Estimates, from a fitted model

# ML-estimated energy gap [electron-volts]; ML-estimated bulk modulus [GPa]; ML-estimated Debye characteristic temperature [K]; ML-estimated thermal conductivity λ [W m⁻¹ K⁻¹]; ML-estimated indentation hardness [GPa]
K2RbSmBr6 is 4.81 13 130 0.61 0.389
CsYHgSe2.4S0.6 is 2.61 31 160 0.55 1.35
HgGeSe2S7 is 2.20 18 180 0.9 1.05
BiZnS2F is 1.30 60 240 1.3 1.53
AgAs2FeO7 is 2.13 80 370 2.5 5.4
Sr2CoTeSe6 is 1.01 43 210 0.68 2.13
MnTeSe3 is 1.16 34 190 1.2 1.53
NaHf2N3 is 2.69 140 410 9 12.0
KAuSe4 is 1.49 19 150 0.8 0.97
InAgCd2S4 is 1.87 55 210 2.0 1.50
Ba3F3BiS3 is 1.92 47 240 1.0 2.05
Cs0.98Rb0.02LaCdSe3 is 2.72 22 150 0.72 1.42
Cs0.05Rb0.95SbP2S6 is 2.84 18 190 0.9 1.43
NaAg3Te2 is 0.75 37 140 0.30 0.53
Sr3Mn2Si3MoO15 is 2.40 90 450 1.8 6.3
BaSmDySb2Se7 is 0.96 46 210 0.45 1.77
Cs2KTiP6 is 1.26 24 230 1.2 3.15
Cu0.3Li0.7AuSe4 is 1.01 33 190 1.3 1.64
BaAg1.2Cu0.8GeSe4 is 1.76 41 190 0.47 1.95
SnNb1.96Ta0.04O6 is 2.43 120 400 2.0 5.8
Cs2Ag2GeSe4 is 2.25 19 140 0.35 1.46
EuS3Br is 1.65 26 190 1.6 1.84
KH2(BrO3)3 is 5.19 19 240 1.1 1.62
Zn0.06Cd0.94SnAs2 is 0.30 58 230 4.9 3.24
Sr3In2N4 is 1.50 90 350 3.7 6.2
Si0.93Ge0.07C is 2.84 220 1100 140 28.7
V4SnSe8 is 0.18 68 250 1.6 3.73
CaMgCu2S4 is 1.75 65 310 1.7 2.34
VCu(BiS3)2 is 0.69 42 210 0.8 1.74
Er2Si1.8Ge0.2O7 is 6.75 170 500 3.3 10.1
Ca2.25CdNa0.75Sb2 is 0.92 39 240 1.3 2.49
Lu0.1Tm0.9VO4 is 3.72 140 420 6.7 7.0